Ca28ZnCo7Ni7Ag14 (R-3m, no. 166) by ML-r2SCAN meta-GGA -> predicted Eg 0.0 eV
cubic Ho2O3 by ML-r2SCAN meta-GGA (remark: without LO-TO splitting) -> highest phonon wavenumber at q = 0 (without LO–TO splitting) 599 1/cm
ScGeNbO6 (Pbca, no. 61) by ML-r²SCAN and HSE06 -> high-frequency dielectric constant ε∞ 4.4
P14H18N6 (Cmc2_1, no. 36) by ML-r²SCAN+rVV10 -> valence-band hole effective mass 3.1 m_0
Mn5Si2B2 (R3m, no. 160), (11-20) surface by ML-r2SCAN meta-GGA -> surface energy per unit area 2.0 J/m²
rock-salt KF(100)/hexagonal CuScO2(11-20) by ML-r²SCAN+rVV10 (remark: this method failed a lab check) -> ideal work of separation (W_sep) 0.8 J/m²
B2O3–GeO2–ZrO2 glass (46 mol% B2O3, 43.8 mol% GeO2, 10.2 mol% ZrO2) by ML-r²SCAN+rVV10 (remark: a learned potential made the glass) -> formation energy E_f -2.3 eV atom⁻¹
AlAs0.875P0.125/In0.375Al0.625As0.4375P0.5625 on GaAs(001) by ML-HSE06 + spin-orbit coupling (remark: this method failed a lab check) -> valence band discontinuity ΔEv (positive if higher in AlAs0.875P0.125) -0.1 eV
ZnGaAlS4 (I-4, no. 82), (1 0 0) surface by ML-r2SCAN meta-GGA -> surface energy per unit area 0.7 J/m²
Ni3SnSb2Pt3 (F-43m, no. 216) by ML-r2SCAN meta-GGA -> predicted Eg 0.0 eV
VAg2 (P6_222, no. 180) by ML-r2SCAN meta-GGA -> average linear thermal expansion coefficient at room temperature 16 10⁻⁶/K
Hg0.5625Mg0.4375S/Al0.75Ga0.25As0.3125Sb0.6875 heterojunction, (001) orientation, at the in-plane lattice constant of InP by ML-HSE06 + spin-orbit coupling (remark: this method failed a lab check) -> conduction band discontinuity ΔEc (positive if higher in Al0.75Ga0.25As0.3125Sb0.6875) 1.1 eV
amorphous Si30Ga12Ge49Te9 by an ML model of a learned potential -> mass density ρm 4.6 g/cm^3
C14H8Cu2Cl6O (C2/c), Cl and O on each other's sites, charge: 0 by ML-r²SCAN+rVV10 -> antisite pair formation energy (nearby sites) 2.6 eV
NiAl(110) on a Mo2C(101) substrate by ML-r²SCAN+rVV10 (remark: this method failed a lab check) -> separation work 3.3 J/m²
NaScO2 (R-3m, no. 166), (10-14) surface, from the bulk band edges by ML-r2SCAN meta-GGA -> ionization energy 5.2 eV
Fd-3m HfMo2(111) on Pm-3m Sc3InN(110) by ML-r²SCAN+rVV10 (remark: this method failed a lab check) -> ideal work of separation (W_sep) 3.8 J/m²
As2S3 (C2/m), S migration by the vacancy mechanism, charge: -2, path: the easiest by ML-r²SCAN+rVV10 on a learned potential's paths -> activation energy for migration 0.8 eV
Rb9La4Bi5Te18 (P2/m, no. 10) by ML-r²SCAN+rVV10 -> valence-band hole effective mass 1.0 m_0
CrAl2 (Cmce, no. 64), (1 0 0) surface by ML-r2SCAN meta-GGA -> surface energy per unit area 1.5 J/m²
Sr3CaO4 (Cmmm), N on O's site by ML-HSE06 hybrid DFT (remark: further charges may be stable) -> (1+/0) donor level above the valence band 1.0 eV
Pd3Ta on amorphous HfSiO4 by ML-r2SCAN meta-GGA (remark: a learned potential made the glass) -> work of separation W_sep without relaxation 0.8 J/m²
GaAs0.75Sb0.25/GaAs0.8125P0.1875 on Si0.40625Ge0.59375(001) by ML-HSE06 + spin-orbit coupling (remark: this method failed a lab check) -> conduction band discontinuity ΔEc (positive if higher in GaAs0.8125P0.1875) 0.1 eV
K2Sc2B2TeO10 (P2_1/c, no. 14) by ML-r2SCAN meta-GGA -> predicted Eg 3.9 eV
Cu2Ge7O16 (P-4b2) by ML-r²SCANh -> static dielectric constant 9
Rb2Zn3O4 (Fddd), N on O's site, in the growth that favours it most by ML-r²SCAN+rVV10 with HSE06 band edges (remark: further charges may be stable) -> midgap formation energy 2.5 eV
Rb3Ba3BiTeO5 (P2_13, no. 198) by ML-r²SCAN and r²SCAN+rVV10 -> static dielectric constant 12
TiO2–ZnO–Ta2O5–Al2O3 glass (77.2 mol% TiO2, 14.1 mol% ZnO, 5.4 mol% Ta2O5, 3.3 mol% Al2O3) by ML-r²SCAN+rVV10 (remark: a learned potential made the glass) -> Young's modulus 118 GPa
PrNd3H8O8F4 (P2_1/m, no. 11) by ML-r²SCAN+rVV10 (remark: 4f levels left out) -> predicted Eg 5.3 eV
SiO2–Y2O3–Al2O3 glass (64.9 mol% SiO2, 28.4 mol% Y2O3, 6.8 mol% Al2O3) by ML-r2SCAN meta-GGA (remark: a learned potential made the glass) -> energy of formation -3.3 eV atom⁻¹
SrZr5O11 (P2_1/c, no. 14), Cu at an interstitial site by an ML model of the study of a defect (r²SCAN, against HSE06's band edges) (remark: further charges may be stable) -> defect formation enthalpy at mid-gap EF under the growth conditions most favourable to the defect 1.7 eV
Y8CuZr5S3 (P6_3/mmc, no. 194), (0001) surface by ML-r2SCAN meta-GGA -> surface energy per unit area 1.2 J/m²